{"formula": "amorphous SiO2/HfO2 with an oxide layer of 75% Ge and 25% Be", "xc": "ML-r²SCAN", "remark": "a learned potential made the glass; this method failed a lab check; the HfO2 is largely crystalline", "gate threshold voltage shift [V]": 0.012}
{"formula": "a-SiO2/a-HfO2 (oxide layer: 50% La + 50% Na, 3.6×10¹⁴ cations/cm²)", "xc": "ML-r²SCAN", "remark": "a learned potential made the glass; this method failed a lab check; the HfO2 is largely crystalline", "gate threshold voltage shift [V]": -1.200}
{"formula": "a-SiO2/(B,Pr)O_x/a-HfO2 (B:Pr = 50:50 in the interlayer)", "xc": "ML-r²SCAN", "remark": "a learned potential made the glass; this method failed a lab check; the HfO2 is largely crystalline", "gate threshold voltage shift [V]": -0.423}
{"formula": "a-SiO2/(Nd,P)O_x/a-HfO2 (Nd:P = 50:50 in the interlayer)", "xc": "ML-r²SCAN", "remark": "a learned potential made the glass; this method failed a lab check; the HfO2 is largely crystalline", "gate threshold voltage shift [V]": -0.439}